Q: What does ML-r²SCAN+rVV10 give for CuPd(110) on top of Al-ended Ti2AlC(0001) (remark: this method failed a lab check)?
A: The interfacial cleavage energy is 3.92 J/m².

Q: What does ML-r²SCAN+rVV10 give for Sn(100) on top of ScPO4(100) (remark: this method failed a lab check)?
A: The interfacial cleavage energy is 0.41 J/m².